Neural-network predictions for known or invented materials

Compound; Theory; n-type barrier height [eV]
Nb(110)/CaTiO3(001); ML-r²SCAN+rVV10 with HSE06 band edges; -0.02